These notes report only estimates from a machine-learned model of what the named methods would give, not calculations or measurements. Some random noise has been added.

Density functional theory with ML-estimated r2SCAN puts the relaxed separation work for Mo(110) on Co-ended FeSi-type CoSi(111) with C at 4.0 atoms per nm² between them (remark: not checked against measurements) at 3.4 J/m2.
Question: For Na at a site normally held by Al next to the Nb_Al substitutional defect in zinc-blende AlAs (remark: all defects neutral), what is the pairwise binding energy in ML-estimated HSE06? Answer: 2.4 eV.
For the H_O substitutional defect directly beside Cr at a site normally held by In in In2O3, the neutral-state binding energy expected from ML-estimated HSE06 is about -0.8 eV.
Q: What is the ML-estimated r2SCAN energy of segregation (dopant at the optimal interface site minus dopant in the semiconductor) for the La3Se4 (relaxed from COD 1537932)/Ge(001) heterointerface hosting interstitial Ta (remark: an idealized interface)? A: about -2.1 eV.
Note on an interface holding O at a dose of 2.5e14 cm^-2 between Cu(111) and TaSi2(0001) (C40 structure) (remark: not checked against measurements): relaxed work of adhesion with ML-estimated r2SCAN is 2.08 J/m².
Applied to the Si-on-Ge substitution at the HfC/Ge(111) interface (remark: an idealized interface), ML-estimated r2SCAN gives the interfacial segregation energy as about 0.31 eV.
According to ML-estimated HSE06, the neutral-state binding energy for a single Bi atom replacing As adjacent to Br substituting for As in zinc-blende AlAs equals 0.05 eV.
In the ML-estimated r2SCAN description of one Sc atom in an interstitial position placed at the amorphous Lu0.8Nb0.2O1.7-on-Ge(001) interface (remark: an idealized interface; a learned potential made the glass), the energy of segregation (dopant at the optimal interface site minus dopant in the semiconductor) is -5.8 eV.
As for one In atom in place of a host Si atom placed at the ScGe-on-SiGe(001) interface (remark: an idealized interface), the bulk-to-interface transfer energy (dopant energy at the best interface site minus that in the semiconductor) with ML-estimated r2SCAN comes out at -1.2 eV.
With exchange and correlation described by ML-estimated r2SCAN, the segregation energy (negative when the best interface site is more stable than a site inside the semiconductor) for Bi at a site normally held by Si sitting between the NiSi2 film and the Si(110) surface (remark: an idealized interface) is -0.71 eV.
